Estimates for ideal, clean interfaces

Calculations on a Cs2HgO2 (001)/Ba2SnO4 (001) junction with ML-predicted r²SCAN+rVV10 yield an interfacial work of separation of 0.5 J m-2.
Calculations on a Sn (101)/Y2GeO5 (20-1) junction with ML-predicted r²SCAN+rVV10 (remark: this method failed a lab check: work of separation) yield an interfacial work of separation of 0.5 J m-2.
Calculations on P6/mmm YB2(10-11) on Pm-3m YAg(111) with ML-predicted r²SCAN+rVV10 yield an interfacial work of separation of 2.1 J m-2.
Calculations on a Nb (110)/W5Si3 (101) junction with ML-predicted r²SCAN+rVV10 yield an interfacial work of separation of 4.5 J m-2.
With ML-predicted r²SCAN+rVV10, we obtain for a ZrIr3 (100)/CdCl2 (0001) junction (remark: this method failed a lab check: work of separation) an interfacial work of separation of 0.5 J m-2.
With ML-predicted r²SCAN+rVV10, we obtain for a CaI2 (0001)/KHoS2 (0001) junction an interfacial work of separation of 0.1 J m-2.
Calculations on a CuRhO2 (11-20)/BeO (10-10) junction with ML-predicted r²SCAN+rVV10 yield an interfacial work of separation of 1.2 J m-2.
Calculations on a ZrB12 (110)/Ba2TiO4 (10-1) junction with ML-predicted r²SCAN+rVV10 (remark: this method failed a lab check: work of separation) yield an interfacial work of separation of 2 J m-2.